Predictions of a model fitted to DFT for materials that may not exist (not simulated directly):

| formula | space group | system | functional | work function [eV] |
|---|---|---|---|---|
| ZrNbO4 | P21/c | (11-1) surface | ML-r²SCAN+rVV10 | 3.89 |
| O6Pt5 | Immm | (100) surface | ML-DFT-r2SCAN | 5.73 |